Estimates, from a fitted model

compound | ML-estimated formation enthalpy [eV/atom]
Cu₁₇Gd₂Li₃ = -0.08
Eu6FeSi2BiO5 = -2.31
Ag2Se2 = -0.10
YBi2 = -0.68
ReCeO₄ = -2.73
In₂.₅₁Pr₀.₂₅₄₈Ce₀.₀₀₅₂O₄ = -2.06
YCr2N20 = 0.36
Al₂As = -0.28
AgGa₂ = -0.04
Cu₁₂Gd = -0.08
Al₄SrSeO₉ = -2.93
Ga₃ReRb = -0.12
Cr₆Zn₃Nb₂O₁₇ = -2.39
Ti3Pt4 (space group I4/mmm) = -0.89
ZnCs₂H₄ = -0.33
Ge₃Rh (space group Im-3) = -0.25
Pm₂Te₃ = -1.64
Nb0.85Sb0.15H2 = -0.21
HfS8Ru2 = -0.82
Sn₂Ga₂O₇ (space group C2/m) = -2.04
Au3S2 = -0.02
Li₈SiTe₆ = -0.95
KBCl4 = -1.58
Pb₃Ag = 0.03
SbCl = -0.55
BaCr2S4 = -1.38
Al₃Y₄ = -0.49
CuCa₃N₂O = -1.46
Cs₇ClO₇ = -1.43
Al₂Sr₂O₅ = -3.37
La₅Br₃ = -1.33
copper diiodide (CuI₂) = -0.23